Surrogate-model predictions

| Formula | Functional | Remark | Ideal work of separation [J m-2] |
|---|---|---|---|
| P6$_3$/mmc Ho(10$\bar{1}$0)/Ibam Ba$_2$ZnSb$_2$(110) | estimated r2SCAN+rVV10 | this method failed a lab check: work of separation | 1.2 |